Fr2SeBr6 (space group Fm-3m) was studied in ML-r2SCAN+rVV10, where its mh equals 2.1 m_e.

Within ML-r2SCAN+rVV10, Zr3Ag2TeO10 (space group Pc) (calculated at 300 K) is found to have an isotope-pure lattice thermal conductivity (LTC) of 2.0 W/(m·K).